Surrogate-model predictions

At the surrogate HSE level, a Li_Hf-Sc_Hf pair in monoclinic HfO2 in P21/c, no. 14 (remark: shallow levels aren't counted) shows a transition level above valence band (-2/-4) of 2.08 eV.
At the ML-estimated HSE level, a F_O-Fe_Zr pair in baddeleyite (ZrO2) (remark: shallow levels aren't counted) shows a transition level above valence band (0/-1) of 3.04 eV.
At the ML-HSE level, a Ba_Ga-In_Ga pair in wurtzite GaN (remark: shallow levels aren't counted) shows a transition level above valence band (0/-1) of 1.06 eV.
According to ML-HSE, an As_La-F_O pair in A-La2O3 (remark: shallow levels aren't counted) has a transition level above valence band (-3/-5) of 5.02 eV.